# Properties predicted by machine learning for known or invented materials (not first-principles results)

Calculations on the (110) surface plane of LaAsO4 (space group I41/a) (from the bulk band edges) with ML-HSE06 yield an electron affinity of 1.89 eV.

Calculations on a ZrSi2 (021) [Cmcm]/KErS2 (10-14) [R-3m] stack with ML-r²SCAN+rVV10 yield an interface dipole of 1.56 eV.

With ML-r²SCAN and HSE06, we obtain for Sr8SbIrW4O25 (space group P312) a highest polar longitudinal frequency of 864 cm-1.

Calculations on TlTaW2Se6 (space group P-62m) with ML-r²SCAN+rVV10 and r²SCAN yield a hole polaron binding of 4.2 meV.